All values below are estimates from a machine-learned model of what the named method would give, not calculations or measurements. Some random noise has been added.

For reference, the estimated r²SCAN dopant segregation energy (positive if the dopant prefers the semiconductor interior to every interface site) for an interface between Er5Si3 and Ge(100) containing the Li_i defect (remark: an idealized interface) is -1.25 eV.
Note that the estimated HSE binding energy (positive if they attract) (between neutral defects) for interstitial Ag next to interstitial Ni in bixbyite In2O3 (Ia-3) is about 0.1 eV.
Checked the estimated r²SCAN interface segregation energy for nitrogen on a host lattice site in the interfacial region of NiGe/Si(111) (remark: an idealized interface) and got -1.2 eV.
Method: estimated HSE; property: pairing energy (neutral defects, > 0 is attractive); structure: interstitial Au next to interstitial Co in cubic Sc2O3 (Ia-3); value: 3.6 eV.
Note that the estimated HSE binding energy (positive if they attract) (between neutral defects) for a palladium substitutional complexed with a tin substitutional in elemental silicon (Si) is about 0.6 eV.
For a defect pair of substitutional Br and Hf at an interstitial site in diamond-cubic germanium, the Eb for neutral pair from neutral constituents (> 0 is attractive) expected from estimated HSE is 2.6 eV.
Density functional theory with estimated r2SCAN+rVV10 puts the work of separation (relaxed separated slabs minus the joined interface, per unit area, with the impurity on its preferred side) for the Ag(001)/rutile-type SnO2(110) interface after the addition of carbon at a dose of 1.2e15 cm^-2 (remark: this method failed a lab check: a work of adhesion's change between two substrates) at 0.77 J/m².
